These calculated values have been blurred a little, so none is exact.

Next is R-3m PdCoO2(01-15) on I4/mmm SnF4(001) (remark: this method failed a lab check: a barrier's change between two metals on one substrate), where approximate r2SCAN+rVV10 with HSE06 band edges puts the Schottky barrier to the valence band at about 5.91 eV.
Here the Schottky barrier to the valence band for the Ga/Ga2AsSb(001) interface (remark: this method failed a lab check: a barrier's change between two contacts on one III–V crystal; this method failed a lab check: a barrier's change between two nitrides or other such compounds on Si or Ge) is given by approximate r2SCAN with HSE06 band edges as 0.3 eV.
The predicted Schottky barrier to the valence band for the Hf2Pd/β-Ga2O3(010) interface (remark: this method failed its lab check), using approximate r2SCAN with HSE06 band edges, is about 4.27 eV.
For the Schottky barrier to the valence band of the Be/AlAs(110) interface (remark: this method failed a lab check: a barrier's change between two contacts on one III–V crystal; this method failed a lab check: a barrier's change between two nitrides or other such compounds on Si or Ge), approximate r2SCAN with HSE06 band edges yields about 1.59 eV.
The table lists the approximate r2SCAN with HSE06 band edges Schottky barrier to the valence band for the V5Si3/InP(110) interface (remark: this method failed its lab check) as 0.77 eV.
The approximate r2SCAN with HSE06 band edges Schottky barrier to the valence band for CuS2 on AlN(0001) (remark: this method failed its lab check) is 3.0 eV.
The approximate r2SCAN+rVV10 with HSE06 band edges functional places the Schottky barrier to the valence band for trigonal SrMg2Sb2(10-11) covered by tetragonal Ti2N(111) (remark: this method failed a lab check: a barrier's change between two metals on one substrate) at about 0.77 eV.
Property: Schottky barrier to the valence band; system: orthorhombic In4Se3(010) covered by orthorhombic YGe(010) (remark: this method failed a lab check: a barrier's change between two metals on one substrate); approximate r2SCAN+rVV10 with HSE06 band edges value: about 0.9 eV.
Our approximate r2SCAN+rVV10 with HSE06 band edges estimate of the Schottky barrier to the valence band for I-42m V3S(110) on I4/mmm Ba2ZrO4(001) (remark: this method failed a lab check: a barrier's change between two metals on one substrate) is 4.19 eV.
Note that the approximate r2SCAN with HSE06 band edges Schottky barrier to the valence band for the Hf2Si/Si(100) interface, with Zr segregation (remark: this method failed its lab check) is about 1.2 eV.
For the Ti5Sn3/Si(100) interface (remark: this method failed its lab check), the Schottky barrier to the valence band expected from approximate r2SCAN with HSE06 band edges is about 0.6 eV.
The approximate r2SCAN with hybrid band edges data give the valence band offset ΔEv (positive if lower in Zn0.9Hf0.1O1.1) for amorphous Zn0.9Hf0.1O1.1/4H-SiC (remark: a learned potential made the glass) as 2.0 eV.
Next is the ZrSi2/BeTe(110) interface (remark: this method failed a lab check: a barrier's change between two contacts on one III–V crystal; this method failed a lab check: a barrier's change between two nitrides or other such compounds on Si or Ge), where approximate r2SCAN with HSE06 band edges puts the Schottky barrier to the valence band at about 0.43 eV.
